Estimates, from a fitted model

# ML-estimated formation enthalpy [eV/atom]; ML-estimated thermal conductivity λ [W m⁻¹ K⁻¹]; ML-estimated shear modulus [GPa]
CeAu7.5Ga4.5 -0.36, 12.6, 29.0
FOOF -0.08, 2.27, 4.16
Yb2Ga10C3 (P4/mbm) -0.25, 12.3, 41.3
CaNi(CO3)2 -1.99, 4.92, 51
La2.58Ca0.42Te4 -1.82, 0.78, 25.6
Zn2SO5 -1.74, 2.44, 28.3
diphosphorus pentasulfide -0.24, 3.58, 8.5
GaBr4Ga3 -0.72, 1.21, 10.6
FeMoS4 -0.60, 5.3, 24.3
Na2Li5GeSeN3 -0.73, 2.43, 41.0
lead tetraiodide -0.32, 0.454, 5.6
Pr2WAl -0.13, 4.65, 25.2
Re3P7 -0.47, 17.6, 144
SrH2O2 -2.01, 8.1, 19.6
RbAuI4 -0.63, 0.438, 5.3
Ag3LiW2H12O14 -1.20, 0.77, 10.7